# Surrogate-model predictions for real and hypothetical materials

formula & space group & case & theory & result \\
\hline
MgAlFeCoO$_{4}$ & R3m & - & ML-DFT-r2SCAN & phonon free energy at 200 K 62.7 meV/atom \\
Sc$_{2}$OTe$_{2}$ & C2/m & at 300 kelvin & ML-DFT-r2SCAN & C$_{V}$/V 1.58 MJ/(m³ K) \\
Cs$_{14}$Mg$_{3}$Sn$_{3}$Au$_{12}$S$_{22}$ & I$\bar{4}$ & - & ML-r2SCAN+rVV10 & effective mass of holes in the a–b plane 7.7 m_0 \\
PtRu$_{3}$ & Pmmn & - & ML-DFT-r2SCAN & volume 13.9 Å3/atom \\
hexagonal WB$_{2}$(10$\bar{1}$2) grown on tetragonal SnO$_{2}$(110) & - & - & ML-r2SCAN+rVV10 & shortest interfacial contact distance 1.48 angstrom \\
CaZr$_{7}$TaZnPd$_{2}$ & P31m & - & ML-DFT-r2SCAN & density of states at the Fermi level 0.82 per eV per atom \\
CaYAuS$_{2}$Se & Cmcm & - & ML-r2SCAN+rVV10 shifted to the HSE06 gap & estimated onset–gap separation (E$_{onset}$ − E$_{gap}$) 0.141 eV \\
Ca₂MgUO₆ & R3 & 300 K & ML-DFT-r2SCAN & Wigner coherence term as a percentage of total κ$_{L}$ 7.3 \\